Estimates, from a fitted model

# ML-estimated fundamental gap [electronvolts]; ML-estimated thermal conductivity [W/(m K)]
MnZnGa4Se8: 2.45, 1.95
BiTaS₄: 1.00, 1.36
Li₃Ta₀.₉₇V₀.₀₃O₄: 4.56, 2.26
Si₀.₂Ge₀.₈O₂: 5.52, 6.4
HgHI: 3.21, 0.78
Nd₂CuP₂O₇: 2.80, 2.12
Na₂Si₈Cu₂O₁₉ [#11]: 3.61, 3.70
Zn₂FeLa₃O₈: 2.41, 3.15
CuIn₀.₇₂Al₀.₂₈S₂: 1.81, 2.47
TbZrBSeO₄: 2.72, 2.57
KCsBi8Se13: 0.53, 0.52
CsN₇Ta₄: 1.59, 4.82
Sr₆Br₄O₂: 1.73, 3.72
SWBr2: 1.49, 4.06
Eu₂Ge₀.₇Sn₀.₃S₄: 1.93, 1.19
N0.7O0.3: 4.71, 2.81